These calculated values have been blurred a little, so none is exact.

In this work, the energy relative to the main interface site (in place of Ge, in the third atomic layer of Ge) for Si0.5Ge0.5 on Ge(001) with a substitutional In impurity (Ge or Si site) at the interface (1.55×10¹⁴ atoms/cm²) (remark: the alloy is an ordered stand-in) at the approximate r2SCAN level is -0.08 eV.
The value we adopt for the approximate r2SCAN energy relative to the main interface site (as an interstitial, in the interior of Si) of interstitial lithium at the interface of germanium grown on (111)-oriented silicon (1.95×10¹⁴ atoms/cm²) is about -0.1 eV.
Entry for the Ge0.90625Sn0.09375–Si0.59375Ge0.34375Sn0.0625 heterointerface grown on Ge(001): approximate HSE06 with spin–orbit coupling hole barrier from the first layer into the second = about 0.55 eV.
The predicted electron barrier for the antimony/zinc telluride (001) metal-semiconductor junction (remark: this method failed a lab check: a barrier's change between two contacts on one III–V crystal; this method failed a lab check: a barrier's change between two nitrides or other such compounds on Si or Ge), using approximate r2SCAN with HSE06 band edges, is about 2.23 eV.
Result for the barium titanate–sodium tantalate heterointerface grown on BaTiO3(001), approximate dielectric-dependent hybrid with spin–orbit coupling level, hole barrier from the first layer into the second: about 0.5 eV.
